Estimates for ideal, clean interfaces

compound & theory & remark & work of separation [J/m²] \\
\hline
spinel ZnAl₂S₄(100)/ferroelectric orthorhombic ZrO₂(100) & ML-estimated r2SCAN+rVV10 & - & 0.97 \\
cubic AgCl(110)/monoclinic Cu₂GeSe₃(010) & ML-estimated r2SCAN+rVV10 & - & 0.78 \\
Pd(111) bonded to Ti-terminated Ti₂SC(0001) & ML-estimated r2SCAN+rVV10 & this method has passed no lab check, and failed one on pairs that react & 5.46 \\
tetragonal MoSi₂(110)/cubic SrF₂(110) & ML-estimated r2SCAN+rVV10 & this method failed a lab check: work of separation & 0.7 \\
body-centered tetragonal In(101)/tetragonal ScPO₄(100) & ML-estimated r2SCAN+rVV10 & this method failed a lab check: work of separation & 0.43 \\
cubic TiC(100)/tetragonal TiAl(101) & ML-estimated r2SCAN+rVV10 & - & 2.92 \\
rhombohedral Zr₃O(0001)/bcc Nb(110) & ML-estimated r2SCAN+rVV10 & - & 4.31 \\
fcc Cu(111)/orthorhombic SnS(100) & ML-estimated r2SCAN+rVV10 & this method failed a lab check: work of separation & 1.19 \\